Compound & Symmetry & Functional & Density [g/cm³] \\
\hline
As4Pr2Se11Th & P-1 & ML-r2SCAN meta-GGA & 5.67 \\
HfZn & P6/mmm & ML-r2SCAN+rVV10 & 11.3 \\
C13H6PtCr4OS2 & C2/c & ML-r2SCAN+rVV10 & 3.58 \\
GaRh5Ti10 & I422 & ML-r2SCAN meta-GGA & 7.06 \\
Sc2BiS & Pbcm & ML-r2SCAN+rVV10 & 6.15 \\
AlNiO6Y2 & P21/c & ML-r2SCAN+U & 5.71 \\
Al3CaGaMg2S12Y2 & P-1 & ML-r2SCAN meta-GGA & 2.91 \\
Ba6Ga3Lu2Si9Zn12 & P1 & ML-r2SCAN meta-GGA & 5.79 \\
Ti3HfO8 & Cmmm & ML-r2SCAN+rVV10 & 5.89 \\
TiGe15Te16 & Im-3m & ML-r2SCAN+rVV10 & 6.30 \\
KMg4O16Rb7Zr4 & P-1 & ML-r2SCAN meta-GGA & 4.35 \\
Ti3Bi2O & Pbam & ML-r2SCAN+rVV10 & 8.08 \\
Al5Ir2 & C2/m & ML-r2SCAN meta-GGA & 8.08 \\
CdGe2Tm2 & P4/mbm & ML-DFT (PBEsol) & 9.5 \\
C14H15CuBrO2 & P21 & ML-r2SCAN+rVV10 & 1.83 \\
BiGeNbO6 & P312 & ML-r2SCAN meta-GGA & 6.79 \\